ML-r²SCAN predicts that GaY5Mg6 (space group No. 65) has a B_0 of 46.6 GPa.

ML-r²SCAN gives SrNb2O6 (space group Amm2) (at 300 K) an isotopically pure lattice thermal conductivity of 4.0 W m⁻¹ K⁻¹.

ML-r2SCAN+rVV10 predicts that amorphous Al0.52Sn0.48O1.74 (remark: a learned potential made the glass) has a density of 5.15 g/cm3.

ML-r2SCAN, from the Fermi surface gives Bi12NiO20 (space group I23) a direction-averaged plasma frequency of 0.91 eV.